Values estimated by a neural network (not simulated directly):

At the ML-r2SCAN on a learned potential's paths level, Ge vacancy hopping in C49 hafnium digermanide (path: the easiest) shows an activation energy for migration of 0.26 eV.
At the ML-r2SCAN+rVV10 level, Sr₅S₄Se in No. 139 (temperature: 300 K) shows an isotopically pure lattice thermal conductivity of 9.5 W/mK.
According to ML-DFT (r2SCAN), non-crystalline germanium-silicon-antimony-tellurium (41 at.% Ge, 9 at.% Si, 19 at.% Sb and 31 at.% Te) (remark: a learned potential made the glass) has a DC dielectric constant of 26.8.
According to ML-hybrid DFT (HSE06), C9H13CuN4S4 in P-1 has a predicted band gap E_g of 1.93 eV.
According to ML-PBE0, Ni₇ZnF₁₆ (nickel zinc fluoride) in No. 225 has a predicted band gap E_g of 6.83 eV.
According to ML-DFT (r2SCAN), a neutral Pa vacancy in Pa₄O₇ (protactinium oxide) in No. 2 (protactinium chemical potential at its upper limit) has an E_form of 2.24 eV.
According to ML-r2SCAN+rVV10 with HSE06 band edges, a substitutional N impurity at the S site in strontium monosulfide in No. 225 (remark: further charges may be stable) has a donor level (+/0) above E_v of 0.80 eV.
At the ML-r2SCAN+rVV10 level, the (010) surface of SrLuCuS3 in Cmcm (from the bulk band edges) shows an ionization potential of 2.75 eV.